## YGe (Cmcm)
ML-r2SCAN results
resistivity at 300 K: 27.2 μΩ cm

## MgIr3 (Cmmm)
ML-PBEsol results
resistivity at 300 K: 11.3 μΩ cm

## Sc4Zn3Ga12Ir (C2/m)
ML-r2SCAN results
resistivity at 300 K: 35.2 μΩ cm

## PrCu4Al8 (I4/mmm)
ML-r2SCAN results
resistivity at 300 K: 14.2 μΩ cm

## LaY15Sc4 (P4/mmm)
ML-r2SCAN results
resistivity at 300 K: 116 μΩ cm

## CaMgZn11 (C2/m)
ML-r2SCAN results
resistivity at 300 K: 11.7 μΩ cm

## CrAs4 (C2/c)
ML-r2SCAN results
resistivity at 300 K: 87 μΩ cm

## Ir2MnSb (Fm-3m)
ML-PBEsol results
resistivity at 300 K: 26.5 μΩ cm

## Ca4Ni2Pt6Rh3 (Immm)
ML-r2SCAN results
resistivity at 300 K: 32.0 μΩ cm

## HfZr2Pd (P4/mmm)
ML-r2SCAN results
resistivity at 300 K: 35.6 μΩ cm

## Ti7In2Rh6N9 (Fm-3m)
ML-r2SCAN results
resistivity at 300 K: 64 μΩ cm

## ScTi2PN (Cmcm)
ML-r2SCAN results
resistivity at 300 K: 38.5 μΩ cm